{"formula": "calcium orthosilicate", "sg": "Pnma", "case": "germanium substitutional on calcium (Ge_Ca), in the growth that favours it most", "xc": "ML-r2SCAN with HSE06 band edges", "remark": "further charges may be stable", "formation energy with Fermi level in mid gap [eV]": 1.1}